Machine-learning estimates for materials that may not exist (not calculations):

| Compound | Space group | Case | Theory | Remark | Result |
|---|---|---|---|---|---|
| F-43m CdS(111)A on P63/mmc MoS2(0001) | - | - | ML-r²SCAN+rVV10 with HSE06 band edges | - | VBO (film relative to the substrate) 0.06 eV |
| AgPdGa2Al4 | P4/mmm | - | ML-DFT (r2SCAN) | - | bulk modulus 101 GPa |
| amorphous SiO2/HfO2 with an oxide layer of 75% Mg and 25% Te | - | - | ML-DFT (r2SCAN) | a learned potential made the glass; this method failed a lab check; the HfO2 is largely crystalline | change in threshold voltage -0.400 V |
| amorphous YSiSrON (24.4 at.% Y, 14 at.% Si, 2.9 at.% Sr, 41.1 at.% O and 17.6 at.% N) | - | - | ML-hybrid DFT (HSE06) | a learned potential made the glass | estimated band gap including tail states 4.00 eV |
| SnTi2O6 | #12 | - | ML-hybrid DFT (HSE06) | - | estimated VBM–CBM gap 3.74 eV |
| amorphous aluminum lanthanum tungsten oxide (Al0.56La0.23W0.21O1.815) | - | - | ML-DFT (r2SCAN) | a learned potential made the glass | static dielectric constant ε_0 12.7 |
| CsInO2 | #166 | interchange of one In atom and one Cs atom, charge: 0 | ML-DFT (r2SCAN) | - | energy cost of swapping two nearby atoms 3.81 eV |
| W-Ta-Si glass (28 at.% Ta and 8 at.% Si, balance W) | - | - | ML-DFT (r2SCAN) | a learned potential made the glass | gravimetric density 16.59 g/cc |
| InSe (0001) [R3m]/LiCoO2 (10-14) [R-3m] interface | - | - | ML-r²SCAN+rVV10 with HSE06 band edges | - | VBO (film relative to the substrate) 0.75 eV |
| Sr2Cu3O4Br2(103) slab | #139 | from the bulk band edges | ML-DFT (r2SCAN) | - | ionization potential (IP) 4.40 eV |
| amorphous aluminum yttrium silicon oxide (Al0.42Y0.33Si0.25O1.625) | - | - | an ML model of a learned potential | - | specific mass 3.59 g/cc |
| amorphous SiO2/HfO2 with an oxide layer of 50% Ga and 50% Tc | - | - | ML-DFT (r2SCAN) | a learned potential made the glass; this method failed a lab check; the HfO2 is largely crystalline | change in threshold voltage -0.064 V |
| Ni (001)–N-ended Ti3AlN (111) (antiperovskite type) interface | - | - | ML-r²SCAN+rVV10 | this method failed a lab check | work of separation 4.47 J/m² |
| FeTaGe(11-20) slab | #153 | - | ML-DFT (r2SCAN) | - | F adsorption energy (r2SCAN) -2.06 eV |
| BaP | #189 | - | ML-hybrid DFT (HSE06) | - | estimated VBM–CBM gap 1.15 eV |
| amorphous SiO2/HfO2 gate stack with 50% Mg–50% Zr oxide dipole layer | - | - | ML-DFT (r2SCAN) | a learned potential made the glass; this method failed a lab check; the HfO2 is largely crystalline | change in threshold voltage -0.186 V |
| AuGeSe4 | #12 | - | ML-r²SCAN+rVV10 | - | ω_p 4.05 eV |
| amorphous Zr46Ba28Si26 oxide | - | - | ML-r²SCAN+rVV10 | a learned potential made the glass | gravimetric density 4.66 g/cc |
| Hf2Rh2BiSb | #6 | Nb on the Hf site | ML-hybrid DFT (HSE06) | further charges may be stable | (+1/0) thermodynamic transition level above the valence band edge 0.77 eV |
| Td-WTe2/PtSe2 monolayer junction | - | - | ML-r²SCAN+rVV10 with HSE06 band edges | this method failed a lab check | Schottky barrier Φ_n 0.74 eV |
| Zr4Zn4Cu2Sn3Mo2 | Im-3m | (111) surface | ML-DFT (r2SCAN) | - | CO adsorption energy (r2SCAN) -2.51 eV |
| LiAu6Sn9 | #10 | - | ML-DFT (r2SCAN) | - | G 17.8 GPa |
| Bi2SiO5 (100) [Cmc2_1]/SiO2 (001) [P4_12_12] interface | - | - | ML-r²SCAN+rVV10 with HSE06 band edges | - | VBO (film relative to the substrate) 1.43 eV |
| Im-3m Li(100) on I-42d SiS2(001) | - | - | ML-r²SCAN+rVV10 | this method failed a lab check | work of separation 1.81 J/m² |
| Si0.125Ge0.875/AlAs0.375P0.625 on In0.5625Ga0.4375P(001) | - | - | ML-HSE06 + SOC | this method failed a lab check | CBO (second layer relative to the first layer) -0.26 eV |
| ordered Sr0.6Ca0.4O | #65 | - | ML-hybrid DFT (HSE06) | - | electronic contribution to the dielectric constant 3.36 |
| LiLaIrH6 | F-43m | - | ML-DFT (r2SCAN) | - | G 26.7 GPa |
| Pt3Sn (111)–Sr-ended SrZrO3 (101) (orthorhombic perovskite type) interface | - | - | ML-r²SCAN+rVV10 | this method failed a lab check | work of separation 1.20 J/m² |
| CuAlSn2As4 | I-4 | Ni on Cu's site, in the growth that favours it most | ML-r²SCAN with HSE06 band edges | further charges may be stable | defect formation energy at mid-gap 0.77 eV |
| Bi (0001)/GeSe monolayer junction | - | - | ML-r²SCAN+rVV10 with HSE06 band edges | this method failed a lab check | Schottky barrier Φ_n 0.96 eV |
| In0.125Ga0.875As0.875P0.125/GaAs heterojunction, strained to GaAs (001) | - | - | ML-HSE06 + SOC | this method failed a lab check | VBO (first layer relative to the second layer) -0.01 eV |
| ScAl(LuO3)2 | R-3 | (01-12) surface, from the bulk band edges | ML-hybrid DFT (HSE06) | - | ionization potential (IP) 6.12 eV |